ML-r²SCAN+rVV10 gives K2ZnGe2O6 (space group P222_1, no. 17) a bulk modulus of 53 GPa.
ML-r²SCAN+rVV10 predicts that amorphous Zr58Ga17Hf15Si10 oxide (remark: a learned potential made the glass) has an energy of formation from the elements of -3.4 eV atom⁻¹.
ML-r²SCAN+rVV10 gives the cubic ZnSe2(110)/α-AlAsO4(0001) interface (remark: this method failed a lab check) an interfacial work of separation of 0.6 J m⁻².
ML-r²SCAN gives BrTa3Sn4(01-18) surface (space group R-3m, no. 166) an E_surf of 0.5 J m⁻².
ML-r²SCAN+rVV10 gives amorphous 66.7SiO2·33.3Al2O3 (remark: a learned potential made the glass) an energy of formation from the elements of -3.0 eV atom⁻¹.
ML-r²SCAN+rVV10 with HSE06 band edges gives an interstitial H atom in SbBr3 (space group Pnma, no. 62) (Δμ at the growth limit of lowest defect ΔHf) (remark: further charges may be stable) a ΔHf (EF = E_VBM + Eg/2) of 1.6 eV.
ML-r²SCAN and r²SCAN+rVV10 predicts that the cesium yttrium cadmium selenide CsYCdSe3 (space group Cmcm, no. 63) has an electronic part of the relative permittivity (εel) of 5.1.
ML-r²SCAN with HSE06 band edges gives an YB2 contact on AlGaN2(000-1) (remark: this method failed a lab check) an electron barrier height of 0.5 eV.
ML-r²SCAN with hybrid band edges predicts that the interface between a-Al0.8Sc0.2O0.91N0.39 and MoS2 monolayer (remark: a learned potential made the glass; this method failed a lab check) has a conduction-edge offset (insulator minus the semiconductor) of 2.2 eV.
ML-r²SCAN predicts that a crystalline Ta3V gate on a-HfO2 (remark: a learned potential made the glass; this method failed a lab check) has an EWF of 3.8 eV.
ML-r²SCAN gives a neutral vacancy on the Ni sublattice in cobalt nickel germanide Co2NiGe3 (space group Cmmm, no. 65) (Ni-rich limit) a defect formation energy of 1.2 eV.
ML-r²SCAN with hybrid band edges predicts that amorphous Si0.9Mg0.1O1.9 on InGaSb2 (remark: a learned potential made the glass; this method failed a lab check) has a conduction-edge offset (insulator minus the semiconductor) of 4.4 eV.